- amorphous In₀.₅₂Sn₀.₁₉Zn₀.₁₇W₀.₁₂Ox: ML-r²SCAN with HSE06's shift (remark: a learned potential made the glass; this method failed a lab check) estimated Tauc bandgap E_g 2.89 eV
- Ga₀.₀₆₂₅In₀.₉₃₇₅As/In₀.₅Ga₀.₅As₀.₈₇₅P₀.₁₂₅ heterojunction on a (001) AlAs₀.₂₅Sb₀.₇₅ substrate: ML-HSE06 with spin–orbit coupling (remark: this method failed a lab check) ΔE_c (In₀.₅Ga₀.₅As₀.₈₇₅P₀.₁₂₅ relative to In₀.₉₃₇₅Ga₀.₀₆₂₅As) 0.18 eV
- Sc2Tl3Si26Ge4 (R3), (13-41) surface: an ML model of the study of adsorption in HSE06+D4 (starting from r²SCAN's structures) energy of adsorption of oxygen from D4-corrected HSE06 -1.50 eV
- bilayer AlSiSe3: ML-r²SCAN+rVV10 (remark: this method failed a lab check) separation work 0.246 J/m^2
- Fm-3m Mg2Si(110) on P-4m2 HgCdTe2(100) [zincblende (110)]: ML-r²SCAN+rVV10 with HSE06 band edges ΔE_v (Mg₂Si relative to HgCdTe₂) 0.63 eV
- amorphous La-Hf-O-N (cation ratio La:Hf = 54:46, N/(N+O) = 0.13): ML-r²SCAN (remark: a learned potential made the glass) static relative permittivity ε_r 23.5
- BeB₂O₄(100) surface (I-4): ML-r²SCAN+rVV10 ionisation energy 8.27 eV
- GaSb₀.₅As₀.₅/InP₀.₅As₀.₅ heterojunction on a (110) Ge substrate: ML-HSE06 with spin–orbit coupling (remark: this method failed a lab check) ΔE_c (InAs₀.₅P₀.₅ relative to GaAs₀.₅Sb₀.₅) -0.40 eV